Estimates for ideal, clean interfaces

[surrogate r2SCAN+rVV10] D0a Cu₃Al(100) on top of L12 Ni₃Si(110): work of separation = 3.8 J m-2
[surrogate r2SCAN+rVV10] cubic Fe(110) on top of orthorhombic IrSi(010): work of separation = 4.2 J m-2
[surrogate r2SCAN+rVV10] B2 TmTl(100) on top of cubic Si(110) (remark: this method failed a lab check: work of separation): work of separation = 3.1 J m-2
[surrogate r2SCAN+rVV10] cubic CoSi₂(111) on top of tetragonal ZnF₂(100) (remark: this method failed a lab check: work of separation): work of separation = 0.6 J m-2